CuYCaTe₂S in No. 63 by ML-r2SCAN+rVV10 => compression modulus 54 GPa
CrLiSiO₄ in No. 74 by ML-r2SCAN+U+rVV10 => compression modulus 186 GPa
Ga₂Y₃CsTe₄ in No. 82 by ML-r2SCAN+rVV10 => compression modulus 35 GPa
C₁₀H₁₃N₅OS in No. 2 by ML-r2SCAN+rVV10 => compression modulus 13 GPa
ScY2Sn3 in P4/mmm by ML-r2SCAN => compression modulus 67 GPa
Zn₅Au₂Ba in No. 71 by ML-r2SCAN => compression modulus 63 GPa
W₈RuLu₁₅O₄₈ in No. 3 by ML-r2SCAN => compression modulus 174 GPa
Zn₄Y₆Ge₇ in No. 63 by ML-r2SCAN => compression modulus 82 GPa
Ti₄Sr₃BaO₁₂ in No. 160 by ML-r2SCAN+rVV10 => compression modulus 162 GPa
MoBrCl₃ in No. 12 by ML-r2SCAN+D4 => compression modulus 15 GPa
Al₂MgTe₃Se in No. 39 by ML-r2SCAN => compression modulus 29 GPa
SGa₁₂Ge₆N₁₀ in No. 25 by ML-r2SCAN => compression modulus 124 GPa
ZrCu8Sc3 in R3m by ML-r2SCAN => compression modulus 122 GPa
Ce₂Li₆O₇ in No. 14 by ML-r2SCAN => compression modulus 89 GPa
PdCu₃SbSe₅ in No. 4 by ML-r2SCAN+rVV10 => compression modulus 69 GPa
KZrCu7S6 in R3 by ML-r2SCAN => compression modulus 62 GPa
Ni₇Cu₃La₂ in No. 123 by ML-r2SCAN => compression modulus 131 GPa
ScTa₂C₃ in No. 164 by ML-r2SCAN => compression modulus 275 GPa
CrMn₃Ba₂B₁₂ in No. 140 by ML-r2SCAN => compression modulus 147 GPa
AuRhLa₄ in No. 124 by ML-r2SCAN => compression modulus 48 GPa
Y3TiSc8 in R3m by ML-r2SCAN => compression modulus 52 GPa
Y₂Sb₆Si₂B₉N₉Te₆ in No. 143 by ML-r2SCAN => compression modulus 40 GPa
C₂₄H₂₀I₂N₄O₁₀ in No. 2 by ML-r2SCAN+rVV10 => compression modulus 15 GPa
AlNa₃Se₃ in No. 14 by ML-r2SCAN+rVV10 => compression modulus 26 GPa